crystal  space group  functional  result
Sr₂LaPaP₄  P2/m, #10  ML-r²SCAN+rVV10 shifted to the HSE06 gap  efficiency of an ideal solar cell 0.5 μm thick by direct absorption 20.2 %
Ta(110) bonded to NbC(110) (rock salt type)  -  ML-r²SCAN+rVV10  spacing 1.78 Å
UBiTe  P4/nmm  ML-r²SCAN+rVV10  spin polarisation at Fermi level 65 %
CsNa2(OH)3  P42/nnm  ML-r2SCAN meta-GGA  hydrostatic bulk modulus 30 GPa
Bi2Zn4Ga3Al  P-4m2  ML-r2SCAN meta-GGA  reflectance (550 nm) 71.9 %
C₁₆H₃₆Ag₂N₈O₈  P1̄, #2  ML-r2SCAN meta-GGA  highest polar longitudinal frequency 3462 cm-1
LaCo2Cu2B  P4/mmm  ML-r2SCAN meta-GGA  absorption of a small sphere in water (400 to 700 nm) 15.8 μm²/μm³
HgInAlSeS₃  P1, #1  ML-r2SCAN meta-GGA  elastic constant (C33) 62 GPa